Rough figures, taken from calculations and perturbed at random.

At the approximate r2SCAN level, the unrelaxed work of separation for the ZrO2–Ag3Ru interface (remark: a learned potential made the glass) is about 0.8 J/m².
Modelling the C-for-Ge substitution at plane 2, site 5 (3 Ge + 1 Si coordination) in wide sample 9 of the a-Ti0.50(Si,Ge)0.50-on-Si0.5Ge0.5 contact with approximate HSE06 + spin-orbit coupling, one finds that the shift of the electron barrier is about 0.12 eV.
For diffusion of interstitial indium in bixbyite Y2O3 (Ia-3, q = +1), the migration barrier (in all three dimensions) at the approximate r2SCAN level of theory is 0.7 eV.
Our approximate HSE06 estimate of the binding energy (positive if they attract) (between neutral defects) for the sulfur-magnesium pair (S_N–Mg_Ga) in GaN is 4.06 eV.
What does approximate r2SCAN give for the metastable transition level above valence band (-1/-2) of the vacancy-silicon pair (V_La–Si_La) in A-type La2O3 (remark: Si_La–v_La can rearrange into a lower defect)? about 0.4 eV.
Property: hole barrier; system: C2/m CuAl(11-2) on I-42d CuInS2(101) (remark: this method failed a lab check: a barrier's change between two metals on one substrate); approximate r2SCAN+rVV10 with HSE06 band edges value: about 0.82 eV.
Result for the HfO2–crystalline Ti3VN4 interface, interfacial oxygen 2 nm⁻² (remark: a learned potential made the glass), approximate r2SCAN level, unrelaxed work of separation: 3.03 J/m².
Q: What is the approximate r2SCAN segregation energy at the deepest site for Cu dissolved in Ti at 450 K? A: about -0.4 eV.
The entry for ZrS2 monolayer in contact with Ca2N records the approximate r2SCAN+rVV10 unrelaxed work of separation as 2.34 J/m².
When In substituting for Ge or Si at the Si0.5Ge0.5/Si(001) heterointerface (1.69 x 10^14 cm^-2) (remark: the alloy is an ordered stand-in) is treated with approximate HSE06, the energy relative to the main interface site (in place of Si, in the interior of Si) is about 0.29 eV.
The segregation energy from the bulk that approximate r2SCAN (VASP, unrelaxed) assigns to In substituting for Ge in the amorphous Ti0.50(Si,Ge)0.50 contact film on Si0.5Ge0.5 (site 17 with 5 Ti, 1 Ge and 3 Si neighbors, wide sample 3) is about 0.41 eV.
For the binding energy (positive if they attract) (Fermi level at mid-gap) for the silicon-calcium pair (Si_Ga–Ca_Ga) in GaN, the approximate HSE06 value is 0.78 eV.
In this work, the free energy of segregation to grain boundaries for lithium in hexagonal close-packed cobalt at 550 K at the approximate r2SCAN level is -0.4 eV.
The metastable transition level above valence band (-1/-2) that approximate r2SCAN assigns to the fluorine-strontium pair (F_i–Sr_Hf) in baddeleyite-type HfO2 (remark: Sr_Hf–F_i(-1) can rearrange into a lower defect; the host may rearrange around Sr_Hf–F_i(-1); Sr_Hf–F_i can rearrange into a lower defect) is 1.6 eV.
System: the vacancy-phosphorus pair (V_O–P_Si) in tetragonal HfSiO4 (I4_1/amd); functional: approximate HSE06; metastable transition level below conduction band (0/-1): about 1.0 eV.
